1. Mn₃Pd₂Au [P4/mmm], (001)-oriented surface: ML-RPBE adsorption energy of atomic hydrogen at the GGA-RPBE level -0.07 eV
2. V₃Al₂C [P4₁32], (110)-oriented surface: an ML model of the study of adsorption in HSE06+D4 (starting from r²SCAN's structures) HSE06+D4 adsorption energy of hydrogen -1.21 eV
3. Ti8V7WC12 [P4/nmm], (112) surface: ML-RPBE RPBE adsorption energy of OH -1.52 eV
4. ZrOsSi [Pnma], (101)-oriented surface: ML-DFT-r2SCAN r²SCAN adsorption energy of F -2.51 eV